{"compound": "Er3Ag3Hg6Se8S4", "space_group": "C2/m", "system": "at 300 K", "method": "ML-r²SCAN", "isotopically pure lattice thermal conductivity [W/(m K)]": 0.44}
{"compound": "RbLuMg4S6", "space_group": "R-3m", "system": "temperature: 300", "method": "ML-r²SCAN", "mean lattice thermal conductivity with one isotope of each element at 300 K by the Boltzmann equation in r2SCAN [W/(m K)]": 8.3}
{"compound": "EuWO4F", "space_group": "P2_1/c, no. 14", "system": "at 300 K", "method": "ML-r²SCAN", "isotopically pure lattice thermal conductivity [W/(m K)]": 2.30}
{"compound": "LiMnRhO4", "space_group": "P3, no. 143", "system": "at 300 K", "method": "ML-r²SCAN+U", "isotopically pure lattice thermal conductivity [W/(m K)]": 21.1}